Wherever a method is named below, the value is a machine-learned estimate of what it would give, not a calculation or measurement. Some random noise has been added.

The value we adopt for the ML-predicted HSE06 neutral-state binding energy of the nearest-neighbour configuration of an extra Co atom between lattice sites and a single Bi atom replacing Si in SiGe is 0.6 eV.
Our ML-predicted HSE06 estimate of the defect-pair binding energy for the W interstitial immediately neighbouring a single Se atom replacing N in cubic BN (remark: all defects neutral) is -0.2 eV.
Modelling a layer of Ni(111) on a substrate of ZrO2(001) (baddeleyite structure) with 2.5 atoms/nm² of S sandwiched between them (remark: this method failed a lab check: a work of adhesion's change between two substrates) with ML-predicted r2SCAN+rVV10, one finds that the work of separation (relaxed separated slabs minus the joined interface, per unit area, with the impurity on its preferred side) is 0.7 J/m².
For the binding energy (drop in energy from two distant neutral defects to one neutral pair) for monolayer MoS2 with an added Ta atom on top of the layer sitting right next to Si substituting for S, the ML-predicted HSE06 value is 1.05 eV.
The neutral-state binding energy that ML-predicted HSE06 assigns to P occupying one B site immediately neighbouring a single Pt atom replacing B in BN (F-43m) is about 1.05 eV.
Note on Ru on the Ti sublattice with a vacancy left by a missing Ti atom as its nearest neighbour in TiO2 (P42/mnm): complex binding energy (sum of the two neutral formation energies minus that of the neutral pair) with ML-predicted HSE06 is about 2.0 eV.
If you need the pairwise binding energy for the first-neighbour pair formed by Mn on the Sn sublattice and Cl at an interstitial site in SnO2 (remark: all defects neutral), ML-predicted HSE06 gives about 1.99 eV.
With ML-predicted r2SCAN+rVV10, the relaxed interfacial work of separation for CuPd(110) on Hf-ended SrHfO3(101) (orthorhombic perovskite structure) with 2/3 ML of F where the two meet (remark: this method failed a lab check: a work of adhesion's change between two substrates) is 1.4 J/m2.
The ML-predicted r2SCAN+rVV10 data give the film-substrate work of separation (including relaxation, with the impurity remaining on the surface where it is more stable) for the RuAl(110)/Hf-ended SrHfO3(101) (orthorhombic perovskite structure) junction incorporating 6.8e14 atoms/cm² of B (remark: this method failed a lab check: a work of adhesion's change between two substrates) as 2.0 J/m2.
We report the ML-predicted r2SCAN interfacial work of separation for the Ni(001)-on-matlockite-type BiOCl(001) interface carrying P at 11.9 atoms per nm² (remark: not checked against measurements) as 0.1 J/m2.
The predicted binding energy (cost of moving the two defects far apart, all species neutral) for an interstitial Mn atom immediately neighbouring a single N atom replacing O in β-Ga2O3, using ML-predicted HSE06, is about 3.4 eV.
The relaxed separation work obtained with ML-predicted r2SCAN for the interface between In(101) and corundum-type Al2O3(0001) containing an amount of B equivalent to 1.17 ML (remark: not checked against measurements) is 0.95 J/m2.
The predicted relaxed adhesion energy (work per area to split the interface, minimized over which surface keeps the impurity) for the interface between W(110) and FeSi-type RhSi(001) containing S at 2.3 atoms per nm² (remark: this method has passed no lab check, and failed one on pairs that react), using ML-predicted r2SCAN+rVV10, is 2.50 J/m2.
What does ML-predicted r2SCAN+rVV10 give for the relaxed film-substrate work of separation of TiN(001) on CrB-type VB(101) with 1.3e15 atoms/cm² of H trapped beneath the film (remark: this method has passed no lab check, and failed one on pairs that react)? 0.9 J/m².
